formula, symmetry, functional, result
monoclinic Gd2Cu2O5 (gadolinium copper oxide), C2/m, ML-r²SCAN and HSE06, electronic dielectric constant 4.90
Li4NpO5, I4/m, ML-DFT-HSE06, electronic dielectric constant 3.79
orthorhombic AgAlTi2O6 (silver aluminum titanium oxide), Pbam, ML-DFT-HSE06, electronic dielectric constant 4.56
triclinic Ni2P2O7, P-1, ML-r²SCAN+U and HSE06, electronic dielectric constant 3.08
CeGaCu2HgAs2S8, I-4, ML-DFT-r2SCAN, electronic dielectric constant 8.3
orthorhombic VOCl, Pmmn, ML-DFT-HSE06, electronic dielectric constant 3.79
monoclinic CsLiPuS3 (cesium lithium plutonium sulfide), P21/m, ML-r²SCAN and r²SCAN+rVV10, electronic dielectric constant 5.37
monoclinic Y2OF4, C2/c, ML-DFT-r2SCAN, electronic dielectric constant 2.84
monoclinic KMg3Si2Ge3P9, Cm, ML-r²SCAN and r²SCAN+rVV10, electronic dielectric constant 8.1
orthorhombic BaRa3Gd2Sb2O12, Pmma, ML-r²SCANh, electronic dielectric constant 3.94
hexagonal VO2F, P63/m, "ML-HSE06, on the structure from r²SCAN", high-frequency dielectric constant (HSE06) 3.13
triclinic CaTiGePtF12, P-1, ML-DFT-HSE06, electronic dielectric constant 2.27
MgAlRhO4, Imma, ML-r²SCANh, electronic dielectric constant 4.06
triclinic Pb4Zn(SeO4)2(OH)6, P-1, ML-DFT-HSE06, electronic dielectric constant 3.51
Hf2ZrO6, P3, ML-r²SCAN0, electronic dielectric constant 4.18
monoclinic HgYNiWO6, P21, ML-DFT-HSE06, electronic dielectric constant 5.06
rhombohedral CdZnTeSe, R3m, ML-DFT-HSE06, electronic dielectric constant 6.71
tetragonal RaLiSF, P4/nmm, ML-DFT-r2SCAN, optical dielectric constant calculated with r2SCAN 3.65
tetragonal Zn16PbSn8Si7P32, P-4, ML-DFT-r2SCAN, optical dielectric constant calculated with r2SCAN 10.3
orthorhombic KSiF3, Pnma, ML-DFT-HSE06, electronic dielectric constant 2.13
rhombohedral PtS2 (platinum sulfide), R-3m, ML-DFT-HSE06, electronic dielectric constant 10.1
YGaS3, Ama2, ML-DFT-HSE06, electronic dielectric constant 4.77
monoclinic C15H16O3S, Pc, ML-DFT-r2SCAN, optical dielectric constant calculated with r2SCAN 2.80
monoclinic Li2AgPaS4 (lithium silver protactinium sulfide), P2/m, ML-DFT-HSE06, electronic dielectric constant 6.60
Li2Ge6O13, C2/m, ML-DFT-HSE06, electronic dielectric constant 3.22
orthorhombic Sb2SiS6, Fdd2, ML-DFT-HSE06, electronic dielectric constant 5.85
orthorhombic YO2 (yttrium oxide), Pmna, ML-DFT-HSE06, electronic dielectric constant 3.64
triclinic SrAl2ZrO6 (strontium aluminum zirconium oxide), P1, ML-DFT-HSE06, electronic dielectric constant 3.34
Ru2S3, Pbcn, ML-DFT-r2SCAN, electronic dielectric constant 21.1
orthorhombic NaErGeO4, Pnma, ML-DFT-HSE06, electronic dielectric constant 2.95
tetragonal Ba2TeO2, I4/mmm, ML-r²SCAN and r²SCAN+rVV10, electronic dielectric constant 5.08
monoclinic AgInO(SO4), C2/c, ML-DFT-r2SCAN, optical dielectric constant calculated with r2SCAN 3.28